CuPd₂Ca₃ (space group Pnma)
functional: ML-r²SCAN
shear modulus: 21 GPa

Zn₂Ru₃IrZr₆O₂ (space group R3̄m)
functional: ML-r²SCAN
shear modulus: 76 GPa

Y5SiTe4 (space group I4/m)
functional: ML-r²SCAN
shear modulus: 35 GPa

Ge3C2O (space group Immm)
functional: ML-r²SCAN
shear modulus: 109 GPa

Rh₂Ir₁₂Hg₈Mg₂O₄₃ (space group Immm)
functional: ML-r²SCAN
shear modulus: 81 GPa

Li4IrO5 (space group P-1)
functional: ML-r2SCAN+U
shear modulus: 57 GPa

Al₄Sc₂FeLi₅O₁₃ (space group R3̄)
functional: ML-r2SCAN+U
shear modulus: 97 GPa

Cu₂LaSi (space group I4₁/amd)
functional: ML-r²SCAN
shear modulus: 35 GPa

BeFeIn4 (space group I4/m)
functional: ML-r²SCAN
shear modulus: 25 GPa

In₂Rh₂BaSe₇ (space group Pbam)
functional: ML-r2SCAN+rVV10
shear modulus: 28 GPa

LiAg₂GeBiO₈ (space group P1̄)
functional: ML-r2SCAN+rVV10
shear modulus: 36 GPa

PdCu₂ (space group I4₁/amd)
functional: ML-r²SCAN
shear modulus: 52 GPa

Ba2CeCo2 (space group R-3m)
functional: ML-r2SCAN+U
shear modulus: 7 GPa

Rh₄ZrSc₃ (space group R3̄m)
functional: ML-r²SCAN
shear modulus: 37 GPa

IrNa (space group P6₃/mmc)
functional: ML-r2SCAN+rVV10
shear modulus: 35 GPa

VMg₂O₄ (space group Imma)
functional: ML-r²SCAN
shear modulus: 75 GPa